{"compound": "K3HgH5", "space_group": "I4/mcm", "system": "(110) surface, from the bulk band edges", "method": "ML-r²SCAN", "ionization potential (IP) [eV]": 4.31}
{"compound": "Li2BeGeS4", "space_group": "C2221", "system": "(310) surface, from the bulk band edges", "method": "ML-HSE", "ionization potential (IP) [eV]": 7.02}